Rough figures, taken from calculations and perturbed at random.

For the transition level ε(4−/2−) measured from the VBM of Mg on Zr's site next to Sr on Zr's site in monoclinic ZrO2 (P21/c) (remark: the host may rearrange around Mg_Zr–Sr_Zr(-2)), approximate HSE yields 2.46 eV.
Our approximate r²SCAN estimate of the transition level ε(0/+) measured from the VBM for the $\mathrm{Ca_{Al}}$–$\mathrm{Ca_{Al}}$ complex in alpha-alumina (remark: the host may rearrange around Ca_Al–Ca_Al(+1)) is about 0.6 eV.
What does approximate PBE0 give for the transition level ε(0/+) measured from the VBM of the $\mathrm{F_{i}}$–$\mathrm{Nb_{Zr}}$ complex in monoclinic zirconia (remark: Nb_Zr–F_i can rearrange into a lower defect)? about 1.12 eV.
The approximate HSE functional places the transition level ε(+/2+) measured from the VBM for B on Si's site next to Si on N's site in beta-Si3N4 (P63/m) (remark: B_Si–Si_N can rearrange into a lower defect) at about 1.64 eV.
The approximate PBE0 value of the transition level ε(2−/0) measured from the VBM for the $\mathrm{Ge_{Al}}$–$\mathrm{Ge_{Al}}$ complex in aluminum nitride (AlN) (remark: the host may rearrange around Ge_Al–Ge_Al(-2)) is 5.66 eV.
For Si on Y's site next to Si on Y's site in cubic Y2O3 (Ia-3) (remark: the host may rearrange around Si_Y–Si_Y(+4)), the transition level ε(3+/4+) measured from the VBM expected from approximate HSE is about -0.04 eV.
For the $\mathrm{O_{i}}$–$\mathrm{Ge_{La}}$ complex in A-type lanthanum oxide (remark: the host may rearrange around Ge_La–O_i(-3)), approximate HSE gives the transition level ε(3−/−) measured from the VBM as 3.61 eV.
Approximate PBE0 predicts the transition level ε(3+/5+) measured from the VBM for C on O's site next to La on Hf's site in monoclinic HfO2 (P21/c) (remark: the host may rearrange around C_O–La_Hf(+5); C_O–La_Hf(+5) may not be converged) to be about 2.60 eV.
Estimated transition level ε(3−/2−) measured from the VBM for Sr on Hf's site next to W on Hf's site in HfZrO4 (Pc, an ordered alloy) (approximate PBE0): 5.43 eV.
With the approximate r²SCAN functional, the transition level ε(4−/3−) measured from the VBM for the $\mathrm{Ti_{Al}}$–$\mathrm{Ge_{Al}}$ complex in α-alumina (R$\bar{3}$c) (remark: some electrons of Ge_Al–Ti_Al(-3) may be the host's own) works out to 6.46 eV.
